# Estimates from a network trained on simulations for possibly hypothetical materials (not simulated directly)

SrAu2HfO4 [No. 60] | ML-r2SCAN | formation energy from the elements -2.2 eV atom⁻¹